Machine-learning estimates, not calculations

crystal	symmetry	case	functional	result
alpha-alumina	R-3c	Li substituting for Al adjacent to Be substituting for Al	surrogate HSE	E_b (Be(Al) (q = -1) + Li(Al) (q = -2) ⇌ (Be(Al)–Li(Al)) (q = -3), energy cost of separating the pair) -0.94 eV
hafnon (hafnium silicate)	-	La substituting for Hf adjacent to K substituting for Si	ML-estimated HSE	E_b (K(Si) (q = -1) + La(Hf) (q = -1) ⇌ (K(Si)–La(Hf)) (q = -2), energy cost of separating the pair) 0.33 eV
alpha-germanium	-	interstitial N adjacent to Bi at a substitutional site	estimated HSE	E_b (Bi(Ge) (q = +1) + N(i) (q = -1) ⇌ (Bi(Ge)–N(i)) (q = 0), energy cost of separating the pair) 0.75 eV
rocksalt magnesium oxide	-	Zn substituting for Mg adjacent to Sr substituting for Mg	ML-predicted HSE	E_b (E_F at the CBM, energy cost of separating the pair) 0.2 eV
wurtzite gallium nitride	P6_3mc	interstitial F adjacent to Ba substituting for Ga	surrogate HSE	E_b (neutral defects, energy cost of separating the pair) 1.59 eV
rhombohedral lanthanum aluminate	-	Sb substituting for Al adjacent to S substituting for O	estimated HSE	E_b (S(O) (q = 0) + Sb(Al) (q = 0) ⇌ (S(O)–Sb(Al)) (q = 0), energy cost of separating the pair) 0.44 eV
zincblende zinc sulfide	-	interstitial vanadium adjacent to Cl substituting for S	surrogate HSE	E_b (Cl(S) (q = +1) + vanadium(i) (q = 0) ⇌ (Cl(S)–vanadium(i)) (q = +1), energy cost of separating the pair) 0.29 eV
zincblende cadmium telluride	-	N substituting for Te adjacent to Ca substituting for Cd	surrogate HSE	E_b (neutral defects, energy cost of separating the pair) 0.48 eV